Estimates, from a fitted model

For each compound: ML-estimated band gap E_g [eV]; ML-estimated Debye temperature θ_D [K]
CrNdKO₅: 2.22, 321
P63mc Zn0.1Cd0.9Se: 1.80, 189
KIn₀.₉₂Ga₀.₀₈S₂: 3.07, 215
Ga₃Fe₇O₉F₅: 2.85, 457
Ba3In6P2O17: 3.80, 363
Fe1.85Zn0.15O: 1.10, 407
Ag₂EuSrP₂: 0.87, 246
Br₂C₃: 2.81, 164
TlTe₀.₉₄O₀.₀₆: 0.36, 115
W₂YbTmO₉: 4.09, 376
Ag₂Fe₂GeS₆: 1.32, 250
ScDy4HoS9: 1.89, 295
Na₀.₂Li₀.₈AlSiO₄: 7.59, 609
MoGeSe₄: 1.01, 223
Rb2CdSn1.5Ge1.5S8: 2.66, 198
ZnSe1.197S0.133: 2.10, 248
Rb₂SnBr₅.₄₈I₀.₅₂: 2.28, 124
PbRb₂Se₂: 1.65, 132
Ge₀.₈₂₃₆Ti₀.₁₄₅₃Ga₀.₀₂₆Mo₀.₀₀₅O₂: 4.01, 546
Cd0.51Ca0.49O: 3.46, 447
Mo₂BiTmO₉: 2.85, 310
NaInSi₁.₂Ge₀.₈O₆: 4.89, 510
Li₀.₀₅Na₀.₉₅SnN: 1.48, 324
CdPtAs₂Se₈: 1.19, 194
Fe2Mo3O12: 2.15, 339
VHoTe₂S₈: 1.23, 212
BaY2NiO4.9S0.1: 2.20, 390
CrFeGd₂S₆: 0.70, 316
Sb0.5Mo0.5O3: 2.88, 431
SrAl₁.₅Ga₀.₅O₄: 6.13, 471
BaAgSb₀.₆N₀.₄: 0.67, 214
Ta₃Hf₂SN₇: 1.73, 414